According to ML-DFT-r2SCAN, VBa2N3 in #15 (evaluated at temperature T = 300 K) has a percentage contribution of tunneling to thermal conductivity of 16.
According to ML-r2SCAN+U, ScAl8V7O24 in P-3m1 has a Young's modulus of 306 GPa.
According to ML-r2SCAN+SOC, SnGa2Ba2Sb5P in #5 has a valence-band spin-splitting coefficient α of 0.480 eV Å.
At the ML-DFT-r2SCAN level, ScInCoCuBi2O12 in P-31c shows a Debye velocity of 3.6 km/s.
According to ML-r2SCAN and HSE06, Zn3CoSe4 in I-42m has a highest piezoelectric harvester figure of merit of 0.0 GPa.
According to ML-DFT-r2SCAN, BaSrMgGa3 in C2/m has a universal anisotropy index A^U of 0.7.
According to ML-DFT-r2SCAN, Ti16B6PtN6 in #166 has a DOS at the Fermi level of 0.46 per eV per atom.
At the ML-DFT-r2SCAN level, Pd3Ta2 in #43 shows an average interband dielectric loss factor ε″ over the 800–2500 nm band of 46.
According to ML-r2SCAN+rVV10 shifted to the HSE06 gap, SnAgCs2Cl5 in #36 has an Abbe no. of 20.
At the ML-r2SCAN+rVV10 level, BiLa3Na4S8 in #166 shows a largest phonon frequency in the Brillouin zone of 296 cm⁻¹.
At the ML-r2SCAN+rVV10 and r2SCAN level, SiTeSO2 in #5 shows a total IR intensity of 3570 km/mol.
At the ML-r2SCAN shifted to the HSE06 gap level, GaSiCN in #160 shows a Δn(λ → ∞) of 0.05.
According to ML-DFT-r2SCAN, LaBiAs2O8 in I-4m2 has a hole-polaron mass m_pol of 3.7 m₀.
At the ML-r2SCAN+rVV10 level, K2TeCl6(1 1 0) surface in #215 shows a predicted forbidden gap width at the crystal surface of 2.7 eV.
At the ML-DFT-r2SCAN level, MgGdKO3 in #12 shows a F_vib(50 K) of 54 meV per atom.
According to ML-r2SCAN+rVV10 shifted to the HSE06 gap, CsLiMgTe2 in I-4m2 has a refractive index n (λ = 589 nm) of 2.3.